Estimated by a model fitted to DFT

| compound | symmetry | system | method | remark | result |
|---|---|---|---|---|---|
| wurtzite AlN | P6₃mc | vacancy-manganese pair (V_N–Mnᵢ) | ML-HSE06 | - | binding energy Eb for p-type limit, EF = Ev (positive = bound) -2.43 eV |
| monoclinic HfO₂ | P2₁/c | nitrogen-tin pair (NO–SnHf) | ML-predicted HSE06 | shallow levels aren't counted | (+5/+4) defect level below the bottom of the conduction band 5.12 eV |
| 4H-SiC | P63mc | Re on C's site next to a vacancy of C | surrogate HSE06 | - | binding energy Eb for (Re_C-V_C)••••• from Re_C••• + V_C•• (positive = bound) -1.37 eV |
| theta-Al2O3 | C2/m | interstitial Cr next to interstitial O | ML-predicted HSE06 | - | binding energy Eb for (Crᵢ-Oᵢ)•• from Crᵢ•• + Oᵢ× (positive = bound) 0.86 eV |
| wurtzite GaN | P63mc | Mn on Ga's site next to Mo on Ga's site | surrogate HSE06 | shallow levels aren't counted | (+1/0) defect level above the top of the valence band 1.83 eV |